Learned estimates of DFT results for known or invented materials (not first-principles results).

Mn₂FeTaO₆ (space group R3), neutral oxygen-site vacancy, O-rich limit by ML-r²SCAN+U => energy of formation 5.07 eV
a-SiO₂/(Al,Cd)Ox/a-HfO₂ (Al:Cd = 75:25 in the interlayer) by ML-r²SCAN (remark: a learned potential made the glass; this method failed a lab check; the HfO2 is largely crystalline) => threshold-voltage change (ΔVTH) -0.105 V
MgO (space group P6₃mc), neutral magnesium-site vacancy, Mg-rich limit by ML-r²SCAN => energy of formation 9.46 eV
In₀.₁₈₇₅Al₀.₆₂₅Ga₀.₁₈₇₅Sb/AlAsSb (87.5% Sb) heterostructure (substrate: AlP₀.₁₂₅Sb₀.₈₇₅(001)) by ML-HSE06 + SOC (remark: this method failed a lab check) => electron barrier from the first layer into the second layer -0.01 eV